Estimated by a model fitted to DFT

formula; theory; remark; W_sep [J/m2]
TcP3(100) with a TaNi2(001) overlayer; estimated r²SCAN+rVV10; this method failed a lab check: work of separation; 3.3
Pnma Ir2Si(100) on I-42d CaGeN2(001); estimated r²SCAN+rVV10; this method failed a lab check: work of separation; 3.11
titanium(0001)–disilicon dinitride oxide (110) (sinoite structure) interface; estimated r²SCAN+rVV10; this method failed its lab check; 3.14
magnesium(10-10) with a thorium mononitride (111) overlayer; estimated r²SCAN+rVV10; -; 1.81